Approximate values from a learned model for possibly hypothetical materials (not simulated directly)

- amorphous boron silicon oxide (Si/(B+Si) = 0.25): ML-r²SCAN+rVV10 (remark: a learned potential made the glass) E-modulus 31.8 GPa
- film of NbIr3(110) on Ge(111): ML-r²SCAN+rVV10 with HSE06 band edges (remark: this method failed a lab check) φBn 0.61 eV
- GeNi3 [Pmmn, no. 59], single Ni ↔ Ge site swap, charge: 0: ML-r2SCAN meta-GGA E_f (close antisite pair) 1.36 eV
- Au5Ga3Pd6Zn10 [P21/c, no. 14]: ML-r2SCAN meta-GGA incompressibility 132 GPa
- amorphous lanthanum silicon aluminum yttrium oxide (Si/(La+Si+Al+Y) = 0.25, Al/(La+Si+Al+Y) = 0.16, Y/(La+Si+Al+Y) = 0.1): an ML model of a learned potential mass density (ρ) 4.89 g/cm^3
- Li2CuVSe2S2 [Cmm2], S vacancy: an ML model of the study of a defect (r²SCAN, against HSE06's band edges) (remark: further charges may be stable) defect formation energy E_f (EF at midgap, most favorable chemical potentials) 2.58 eV
- K(110) on BaWO4(101) (scheelite structure): ML-r²SCAN+rVV10 with HSE06 band edges φBn 0.92 eV
- junction between β-Ga1.25Al0.75O3 and β-Al1.25In0.25Ga0.5O3, strained to β-Al1.25Ga0.75O3 (010): an ML model of a dielectric-dependent hybrid with spin–orbit coupling (remark: this method failed a lab check) conduction band step from the first layer to the second layer -0.11 eV